ML-r²SCAN, quasi-harmonic to first order predicts that Zn4V2O9 (P-3c1) has a mean linear thermal expansion coefficient at 300 K from r2SCAN of 11.5 ×10⁻⁶ K⁻¹.
ML-r²SCAN, quasi-harmonic to first order predicts that BeSnAsP (P-1) has a mean linear thermal expansion coefficient at 300 K from r2SCAN of 5.9 ×10⁻⁶ K⁻¹.
ML-r²SCAN+U predicts that Ba2CrTaO6 (P63/mmc) has a mean linear CTE at 300 K of 8.9 ×10⁻⁶ K⁻¹.
ML-r²SCAN, quasi-harmonic to first order gives Ga2SeS2 (#109) a mean linear thermal expansion coefficient at 300 K from r2SCAN of 9.5 ×10⁻⁶ K⁻¹.